Q: What does ML-r²SCAN give for Sb and Sc on each other's sites in Sr3Sc3Sb4 (P21/m) (charge: 0)?
A: The energy to exchange two nearby atoms is 3.39 eV.

Task: estimate the ML-r²SCAN result for Ta and W on each other's sites in W2TaB2 (P4/mbm) (charge: 0).
Answer: energy to exchange two nearby atoms 0.00 eV

Q: What does ML-r²SCAN give for one cadmium and one manganese atom with their lattice sites swapped in Ba2CdMnO3S (P4/nmm, no. 129) (charge: 0)?
A: The energy to exchange two nearby atoms is 0.37 eV.

Task: estimate the ML-r²SCAN result for Zn and Al on each other's sites in YMgAl7Zn4Pd3 (F-43m) (charge: 0).
Answer: energy to exchange two nearby atoms 0.10 eV

Q: What does ML-r²SCAN give for Sr and Zn on each other's sites in SrZn(SeO3)2 (P21/c) (charge: 0)?
A: The energy to exchange two nearby atoms is 1.98 eV.

Q: What does ML-r²SCAN give for one nickel and one tungsten atom with their lattice sites swapped in Ni2W(CAs)8 (I4/mcm, no. 140) (charge: 0)?
A: The energy to exchange two nearby atoms is 2.71 eV.

Task: estimate the ML-r²SCAN result for one oxygen and one cobalt atom with their lattice sites swapped in GaCo2HO5 (P21/c, no. 14) (charge: 0).
Answer: energy to exchange two nearby atoms 7.96 eV

Q: What does ML-r²SCAN give for one titanium and one lanthanum atom with their lattice sites swapped in La3Ti2N6 (I4/mmm, no. 139) (charge: 0)?
A: The energy to exchange two nearby atoms is 3.75 eV.

Q: What does ML-r²SCAN give for Rh and Mn on each other's sites in MnRh3 (Pm-3m) (charge: 0)?
A: The energy to exchange two nearby atoms is 0.37 eV.

Q: What does ML-r²SCAN give for one tin and one titanium atom with their lattice sites swapped in ordered Hf0.4Ti0.6Sn2 (Cm, no. 8) (charge: 0)?
A: The energy to exchange two nearby atoms is 1.70 eV.

Q: What does ML-r²SCAN give for one strontium and one bismuth atom with their lattice sites swapped in SrBiO3 (C2/m, no. 12) (charge: 0)?
A: The energy to exchange two nearby atoms is 0.84 eV.

Q: What does ML-r2SCAN+rVV10 give for one cadmium and one magnesium atom with their lattice sites swapped in MgZn2Cd2Se5 (I-4m2, no. 119) (charge: 0)?
A: The energy to exchange two nearby atoms is -0.07 eV.

Q: What does ML-r²SCAN give for one aluminum and one titanium atom with their lattice sites swapped in TiAl (Pm-3m, no. 221) (charge: 0)?
A: The energy to exchange two nearby atoms is 1.02 eV.

Q: What does ML-r²SCAN give for Al and Pt on each other's sites in Pt5Al3 (Pbam) (charge: 0)?
A: The energy to exchange two nearby atoms is 1.42 eV.

Q: What does ML-r²SCAN give for Ag and Y on each other's sites in Y8CuAg2 (C2/m) (charge: 0)?
A: The energy to exchange two nearby atoms is 1.40 eV.

Task: estimate the ML-r²SCAN result for one platinum and one antimony atom with their lattice sites swapped in PdPt2Sb2 (R-3m, no. 166) (charge: 0).
Answer: energy to exchange two nearby atoms 2.18 eV

Q: What does ML-r²SCAN give for one sodium and one silver atom with their lattice sites swapped in NaAg2Bi3S6 (C2/m, no. 12) (charge: 0)?
A: The energy to exchange two nearby atoms is 0.00 eV.

Q: What does ML-r2SCAN+U give for one zirconium and one calcium atom with their lattice sites swapped in Ca2Mg4Zr3V3O18 (C2/c, no. 15) (charge: 0)?
A: The energy to exchange two nearby atoms is 0.94 eV.

Q: What does ML-r²SCAN give for Mo and Be on each other's sites in BeMoO4 (P2/c) (charge: 0)?
A: The energy to exchange two nearby atoms is 3.47 eV.

Task: estimate the ML-r²SCAN result for one dysprosium and one zirconium atom with their lattice sites swapped in Dy3Lu12Zr9Nb6Pd7 (Pmmn, no. 59) (charge: 0).
Answer: energy to exchange two nearby atoms 0.10 eV

Q: What does ML-r²SCAN give for one palladium and one magnesium atom with their lattice sites swapped in Mg2PdRh5B2 (P4/mbm, no. 127) (charge: 0)?
A: The energy to exchange two nearby atoms is 1.18 eV.

Task: estimate the ML-r2SCAN+rVV10 result for Te and Ge on each other's sites in Ge2TeS2 (Cc) (charge: 0).
Answer: energy to exchange two nearby atoms 1.57 eV

Q: What does ML-r²SCAN give for Ca and Sr on each other's sites in CaSrTa2O7 (Immm) (charge: 0)?
A: The energy to exchange two nearby atoms is 0.12 eV.

Q: What does ML-r²SCAN give for Rh and Sc on each other's sites in ScRh3 (Pm-3m) (charge: 0)?
A: The energy to exchange two nearby atoms is 1.84 eV.

Task: estimate the ML-r²SCAN result for one boron and one arsenic atom with their lattice sites swapped in BAs (P63mc, no. 186) (charge: 0).
Answer: energy to exchange two nearby atoms 2.87 eV

Q: What does ML-r2SCAN+rVV10 give for Cs and Rb on each other's sites in RbCsSe (Cmcm) (charge: 0)?
A: The energy to exchange two nearby atoms is 0.08 eV.

Task: estimate the ML-r²SCAN result for one lanthanum and one yttrium atom with their lattice sites swapped in LaY3O6 (C2, no. 5) (charge: 0).
Answer: energy to exchange two nearby atoms -0.14 eV

Task: estimate the ML-r²SCAN result for one gold and one germanium atom with their lattice sites swapped in AuGe (Pnma, no. 62) (charge: 0).
Answer: energy to exchange two nearby atoms 0.60 eV

Q: What does ML-r2SCAN+rVV10 give for one phosphorus and one selenium atom with their lattice sites swapped in P2Se3 (R-3m, no. 166) (charge: 0)?
A: The energy to exchange two nearby atoms is 1.09 eV.

Q: What does ML-r²SCAN give for Pd and Au on each other's sites in YPd6Au5 (Cmmm) (charge: 0)?
A: The energy to exchange two nearby atoms is 0.16 eV.

Task: estimate the ML-r²SCAN result for one aluminum and one sulfur atom with their lattice sites swapped in Al2S (P63/mmc, no. 194) (charge: 0).
Answer: energy to exchange two nearby atoms 2.30 eV

Q: What does ML-r2SCAN+rVV10 give for one lanthanum and one tellurium atom with their lattice sites swapped in La2Te (Cmcm, no. 63) (charge: 0)?
A: The energy to exchange two nearby atoms is 2.42 eV.